# Output of a DFT surrogate for known or invented materials

1. Ca3SbAs (Cmce), (001) surface: ML-r2SCAN+rVV10 surface formation energy 0.75 J/m²
2. orthorhombic Mo₄Ga₃O₁₀ (molybdenum gallium oxide) (Cmce), (101) slab: ML-r2SCAN meta-GGA surface formation energy 1.42 J/m²
3. rhombohedral ordered Sn₀.₅Ge₀.₅ (R3̄m), (0001) slab: ML-r2SCAN meta-GGA surface formation energy 0.85 J/m²
4. Sr2Ca3Ti2N6 (P-1), (10-1) surface: ML-r2SCAN meta-GGA surface formation energy 1.08 J/m²
5. orthorhombic ordered Na₀.₅Li₁.₅BeBr₄ (Ima2), (100) slab: ML-r2SCAN meta-GGA surface formation energy 0.15 J/m²
6. monoclinic BaS₂C₂N₂ (C2/c), (100) slab: ML-r2SCAN meta-GGA surface formation energy 0.17 J/m²
7. orthorhombic Ca₂Pd₃As₃ (calcium palladium arsenide) (Immm), (013) slab: ML-r2SCAN meta-GGA surface formation energy 0.81 J/m²
8. Gd₂Pb₂O₇ pyrochlore, (331) slab: ML-r2SCAN meta-GGA surface formation energy 1.14 J/m²